compound; symmetry; system; method; remark; defect formation energy E^f for a mid-gap Fermi level [eV]
monoclinic Ag2Ga2Te3S; C2, monoclinic; vacant sulfur site, at the chemical potential limit most favorable to the defect; ML-r²SCAN+rVV10 with HSE06 band edges; further charges may be stable; 1.33